| formula | space group | system | theory | result |
|---|---|---|---|---|
| Lu3InN2 | P63/mmc | (0001) surface | ML-BEEF-vdW, on RPBE's structures | adsorption energy of Cl by BEEF-vdW -3.26 eV |
| monoclinic GaIrLa2 (001) | P2_1/m, #11 | - | ML-RPBE | adsorption energy of OOH by RPBE 1.76 eV |
| tetragonal Ag3Ba2P4 (001) | P4/mmm, #123 | - | ML-RPBE | adsorption energy of N by RPBE 0.66 eV |
| tetragonal ZnPt2MgBa (100) | I-4m2, #119 | - | ML-RPBE | adsorption energy of N by RPBE 0.75 eV |
| tetragonal Ti5Mo4 (110) | I4/mmm, #139 | - | ML-r2SCAN | adsorption energy of H by r2SCAN -1.12 eV |
| tetragonal PtMoHf2 (113) | P4/mmm, #123 | - | an ML model of the study of adsorption in HSE06+D4 (starting from r2SCAN's structures) | adsorption energy of N by HSE06+D4 -2.68 eV |
| Sn6PdPt2 | P3m1 | (0001) surface | ML-RPBE | adsorption energy of CO by RPBE -0.12 eV |
| monoclinic BeMg2Te3 (010) | Cc, #9 | - | ML-RPBE | adsorption energy of C by RPBE 4.47 eV |